According to ML-r2SCAN, Ti as a dilute alloying solute in cubic iridium (Fm3̄m) has an enthalpy of solution from the pure element of -2.9 eV.
At the ML-r2SCAN level, a neutral missing yttrium atom in orthorhombic CoTh₂Y₃Sb₃ (Pnma) (yttrium-rich environment) shows a formation energy E_f of 2.0 eV.